Machine-learning estimates, not calculations

Task: estimate the ML-HSE06 result for the calcium-lanthanum pair ($\mathrm{Ca_{Hf}}$–$\mathrm{La_{Hf}}$) in ordered Hf$_{0.5}$Zr$_{0.5}$O$_{2}$ (No. 7) (an ordered alloy).
Answer: association energy (> 0 is attractive) for E$_{F}$ at the CBM -0.28 eV

Q: What does ML-predicted HSE06 give for Nb on Ga's site next to Sn on Ga's site in beta-Ga2O3 (C2/m) (remark: shallow levels aren't counted)?
A: The (3+/2+) charge transition level above the VBM is 2.46 eV.